Machine-learning estimates, not calculations

When the nearest-neighbour configuration of interstitial Li and a single N interstitial in monoclinic HfO2 is calculated with ML-predicted HSE06, the complex binding energy for total charge 0 is 0.64 eV.